Surrogate-model predictions

| Crystal | Case | Method | Remark | Transition level above valence band (-2/-3) [eV] |
|---|---|---|---|---|
| monoclinic HfO2 | Mg on Hf's site next to Si on O's site | ML-predicted HSE06 | shallow levels aren't counted | 4.1 |